Rough figures, taken from calculations and perturbed at random.

Q: What is the approximate HSE06 migration barrier (in all three dimensions) for diffusion of interstitial Ti in Sc<sub>2</sub>O<sub>3</sub> (Ia-3, bixbyite, +2 charge state, unpaired electrons: 2)? A: about 2.0 eV.
Approximate r2SCAN puts the energy relative to the main interface site (as an interstitial, in the interior of Si) for Cu_i at the Si/Si<sub>0.75</sub>Ge<sub>0.25</sub>(001) heterointerface (1.66×10¹⁴ per cm²) (remark: the alloy is an ordered stand-in) at about 0.0 eV.
If you need the binding energy (positive if they attract) (between neutral defects) for C on As's site next to Si on As's site in zinc-blende GaAs (F-43m), approximate HSE06 gives about -0.6 eV.
For sample 3 of Si<sub>0.5</sub>Ge<sub>0.5</sub> contacted by amorphous Ti<sub>0.62</sub>(Si,Ge)0.38 with the Si atom at site 1 of plane 4 (adjacent to 2 Ge and 2 Si) replaced by C, approximate r2SCAN (VASP, relaxed, cutoff ev: 400) gives the shift of the electron barrier as -0.05 eV.
Using approximate dielectric-dependent hybrid + spin-orbit coupling, we find that the electron barrier from the first layer into the second for the Ba<sub>0.5</sub>Sr<sub>0.5</sub>Hf<sub>0.25</sub>Ge<sub>0.75</sub>O<sub>3</sub>/La<sub>x</sub>Bi<sub>1−x</sub>ScO<sub>3</sub> (x = 0.5) heterojunction, strained to La<sub>0.5</sub>Bi<sub>0.5</sub>ScO<sub>3</sub> (001) (remark: this method failed a lab check: barrier for electrons) is 1.1 eV.
Within the approximate HSE06 approximation, the binding energy (positive if they attract) (Fermi level at the valence band's top) for Mo on W's site next to a vacancy of W in 2H-WS2 (P63/mmc) takes the value -0.35 eV.
Approximate r2SCAN+rVV10 with HSE06 band edges puts the hole barrier for 1L antimonene contacted by cobalt(10-10) (remark: the sheet didn't stay whole; this method failed a lab check: a barrier's change between two contacts, against spectra) at 0.6 eV.
Within approximate r2SCAN, the upper bound on the migration barrier (in all three dimensions) for diffusion of interstitial F in HfO<sub>2</sub> (P2<sub>1</sub>/c, monoclinic, -1 charge state) comes to 2.52 eV.
The binding energy (positive if they attract) (Ca_Ga(-1) + v_N(+1) → Ca_Ga–v_N(0)) that approximate HSE06 assigns to a Ca–vacancy defect pair (CaGa–VN) in α-GaN is 1.3 eV.
Based on approximate HSE06, the top of the highest hop in which the guest moves for V<sub>Si</sub>-mediated Sn<sub>Si</sub> diffusion in SiC (F-43m, 3C, -1 charge state, unpaired electrons: 1) (remark: The final single points moved r2SCAN's barrier by -0.13 eV, so it depends on the k-points, or on which electronic state a run finds; At the lowest form or the saddle a carrier is only weakly bound, and spreads over much of the supercell) is estimated at about 4.2 eV.
This section concerns hexagonal molybdenum disulfide (0001) with a monoclinic vanadium pentoxide (001) overlayer, whose work of separation in approximate r2SCAN+rVV10 is about 0.27 J/m².
Turning to Sb2Te2Se on InSe, the approximate r2SCAN+rVV10 with HSE06 band edges electron barrier from the lower sheet into the upper amounts to about -0.5 eV.
In the case of As incorporated on the N sublattice at the AlN-on-GaN(0001) interface (2.85×10¹⁴ per cm²), the segregation energy (from the interior of AlN) from approximate HSE06 is about -1.5 eV.
We consider Ca on In's site in bixbyite In2O3 (Ia-3) (remark: the host may rearrange around Ca_In(+1)), for which the approximate HSE06 transition level below conduction band (+1/0) is 2.11 eV.
As for a Σ5 (100) twist grain boundary in Cu (structure 2) with a vacancy at the tight site in a 2-fold supercell, the segregation energy per defect with approximate r2SCAN (Ansatz, on a learned potential's structure, mesh ang: 32) comes out at 0.00 eV.
Property: binding energy (positive if they attract) (Fermi level at mid-gap); system: a Sb–Sn defect pair (SbSi–SnSi) in diamond cubic Si (Fd-3m); approximate HSE06 value: about 0.33 eV.
Checked the approximate HSE06 + spin-orbit coupling electron barrier from the first layer into the second for the In<sub>x</sub>Al<sub>1−x</sub>As (x = 0.375)/AlAs<sub>1−x</sub>Sb<sub>x</sub> (x = 0.5625) heterojunction, strained to AlAs<sub>0.4375</sub>Sb<sub>0.5625</sub> (001) and got 0.25 eV.
When a C–C defect pair (CO–CO) in quartz (SiO<sub>2</sub>) (P3<sub>2</sub>21) (remark: C_O–C_O(-4) may not be converged) is treated with approximate r2SCAN, the metastable transition level above valence band (-3/-4) is about 6.04 eV.
